Surrogate-model predictions for real and hypothetical materials (not first-principles results).

ML-r2SCAN+rVV10 predicts that RbSr2GdO5 (301) [P2_1/c, #14] has an IP of 3.26 eV.